## Tc2CaO8 (space group P-3m1, #164)
ML-r2SCAN+rVV10 shifted to the HSE06 gap results
refractive index at 589 nm: 2.08

## TiPdZrO6 (space group P-31c, #163)
ML-r2SCAN+U shifted to the HSE06 gap results
RI (long-wavelength limit): 2.49

## SrWMoS6 (space group P312)
ML-r2SCAN+U results
d ln M/d ln V: 0.41

## BiLa4Se3 (space group Pmmm, #47)
ML-r2SCAN+rVV10 results
real relative permittivity (n² − k²) at 633 nm: 3.3

## orthorhombic NiGe(101)/cubic RbGeI3(110) interface
ML-r2SCAN+rVV10 results
interface dipole Δ: -0.33 eV

## S10H9ClO3 (space group P-1, #2)
ML-r2SCAN+rVV10 results
predicted direct gap E_g^dir: 2.91 eV

## Ga3MgCaB3 (space group R3m, #160)
ML-DFT-r2SCAN results
largest principal value of ω_p: 5.67 eV

## LiAuO4 (space group P2/c)
ML-DFT-r2SCAN results
A_U: 1.70